melt-quenched amorphous Si0.77Sr0.23O1.77 | ML-DFT-HSE06 (remark: a learned potential made the glass) | predicted band gap including tail states 5.41 eV
amorphous Se26Te74 | ML-DFT-HSE06 (remark: a learned potential made the glass) | predicted electronic gap not counting tail states 1.19 eV
melt-quenched amorphous As26S18Sb9Te47 | ML-r²SCAN+D3 (remark: a learned potential made the glass) | predicted electronic gap not counting tail states 1.12 eV
melt-quenched amorphous Se65Si35 | ML-r²SCAN+D3 (remark: a learned potential made the glass) | predicted electronic gap not counting tail states 2.41 eV
melt-quenched amorphous Ge0.44Al0.31Sc0.25O1.72 | ML-DFT-r2SCAN (remark: a learned potential made the glass) | predicted band gap including tail states 3.83 eV
melt-quenched amorphous Ge0.91Y0.09OxNy (N/(N+O) = 0.06) | ML-DFT-r2SCAN (remark: a learned potential made the glass) | predicted band gap including tail states 3.23 eV
melt-quenched amorphous As65Se20Te15 | ML-DFT-HSE06 (remark: a learned potential made the glass) | predicted electronic gap not counting tail states 1.66 eV
melt-quenched amorphous Si0.62Sr0.22Mg0.16OxNy (N/(N+O) = 0.27) | ML-DFT-HSE06 (remark: a learned potential made the glass) | predicted band gap including tail states 4.34 eV
amorphous Sb96Al4 oxide | ML-DFT-r2SCAN (remark: a learned potential made the glass) | predicted band gap including tail states 2.35 eV
melt-quenched amorphous Si0.85Ta0.09Y0.06O2.015 | ML-DFT-HSE06 (remark: a learned potential made the glass) | predicted band gap including tail states 5.64 eV
melt-quenched amorphous 98SiO2-2TiO2 (mol%) | ML-DFT-r2SCAN (remark: a learned potential made the glass) | predicted band gap including tail states 4.62 eV
melt-quenched amorphous Ge38Sb62 | ML-r²SCAN+D3 (remark: a learned potential made the glass) | predicted electronic gap not counting tail states 1.06 eV
melt-quenched amorphous As25Ge17Sb9Te49 | ML-DFT-HSE06 (remark: a learned potential made the glass) | predicted electronic gap not counting tail states 1.35 eV
amorphous As54Al46 oxynitride with 34% N | ML-DFT-HSE06 (remark: a learned potential made the glass) | predicted band gap including tail states 3.57 eV
amorphous S82Ti10Mg8 oxide | ML-DFT-HSE06 (remark: a learned potential made the glass) | predicted band gap including tail states 4.29 eV
amorphous Al94Ta6 oxide | ML-DFT-HSE06 (remark: a learned potential made the glass) | predicted band gap including tail states 5.25 eV
melt-quenched amorphous As31Ge12Se57 | ML-DFT-HSE06 (remark: a learned potential made the glass) | predicted electronic gap not counting tail states 2.24 eV
melt-quenched amorphous Ge11Se30Si16Te43 | ML-r²SCAN+D3 (remark: a learned potential made the glass) | predicted electronic gap not counting tail states 1.30 eV
melt-quenched amorphous La0.7Si0.3O1.65 | ML-DFT-HSE06 (remark: a learned potential made the glass) | predicted band gap including tail states 5.32 eV
amorphous Y53Si33Sr14 oxide | ML-DFT-r2SCAN (remark: a learned potential made the glass) | predicted band gap including tail states 4.36 eV
melt-quenched amorphous Mg0.4Si0.34Ta0.26O1.73 | ML-DFT-r2SCAN (remark: a learned potential made the glass) | predicted band gap including tail states 4.01 eV
melt-quenched amorphous 91.9SiO2-5.4Al2O3-2.7La2O3 (mol%) | ML-DFT-HSE06 (remark: a learned potential made the glass) | predicted band gap including tail states 5.97 eV
melt-quenched amorphous Sb15Se63Te22 | ML-r²SCAN+D3 (remark: a learned potential made the glass) | predicted electronic gap not counting tail states 1.02 eV
melt-quenched amorphous Si0.4Al0.35La0.25OxNy (N/(N+O) = 0.1) | ML-DFT-r2SCAN (remark: a learned potential made the glass) | predicted band gap including tail states 3.65 eV
melt-quenched amorphous Si0.89Y0.11OxNy (N/(N+O) = 0.1) | ML-DFT-r2SCAN (remark: a learned potential made the glass) | predicted band gap including tail states 4.05 eV
amorphous Si69Al24Y7 oxide | ML-DFT-r2SCAN (remark: a learned potential made the glass) | predicted band gap including tail states 4.76 eV
melt-quenched amorphous Al0.61Y0.17Ta0.14Si0.08O1.68 | ML-DFT-HSE06 (remark: a learned potential made the glass) | predicted band gap including tail states 5.24 eV
melt-quenched amorphous As22Ge15Sb33Se30 | ML-r²SCAN+D3 (remark: a learned potential made the glass) | predicted electronic gap not counting tail states 1.19 eV
melt-quenched amorphous As6Sb24Te70 | ML-r²SCAN+D3 (remark: a learned potential made the glass) | predicted electronic gap not counting tail states 0.87 eV
melt-quenched amorphous Ta0.49Si0.34Al0.17O2.16 | ML-DFT-r2SCAN (remark: a learned potential made the glass) | predicted band gap including tail states 3.76 eV
melt-quenched amorphous Ga24Rh22Te54 | ML-r²SCAN+D3 (remark: a learned potential made the glass) | predicted electronic gap not counting tail states 1.46 eV
melt-quenched amorphous Sb21Se10Si17Te52 | ML-DFT-HSE06 (remark: a learned potential made the glass) | predicted electronic gap not counting tail states 1.66 eV